Machine-learning estimates, not calculations

{"compound": "Rh(111)/ζ-Fe2N-structured W2C(111)", "method": "estimated r2SCAN+rVV10", "remark": "this method has passed no lab check, and failed one on pairs that react", "work of separation [J/m2]": 4.45}
{"compound": "Be(0001)/V-terminated 211 MAX-structured V2AlC(0001)", "method": "estimated r2SCAN+rVV10", "remark": "this method has passed no lab check, and failed one on pairs that react", "work of separation [J/m2]": 4.66}
{"compound": "BAs(110) [F-43m] covered by CdSe(110) [F-43m]", "method": "estimated r2SCAN+rVV10", "work of separation [J/m2]": 0.77}
{"compound": "Li(110) [Im-3m] covered by PrB6(111) [Pm-3m]", "method": "estimated r2SCAN+rVV10", "work of separation [J/m2]": 1.56}